Estimated by a model fitted to DFT

ML-predicted r2SCAN+rVV10 predicts that TiSi2(001) (C54 structure) covered by Cu3Au(111) (remark: this method has passed no lab check, and failed one on pairs that react) has an ideal work of separation (W_sep) of 3.07 J/m^2.